Estimates from a network trained on simulations for known or invented materials:

ML-r2SCAN+rVV10 run on CsGa6Sb7 [P21] finished: bulk modulus B_0 = 42.2 GPa
ML-r²SCAN run on Co/InP(100) metal-semiconductor junction finished: interface energy E_int = 1.12 J m⁻²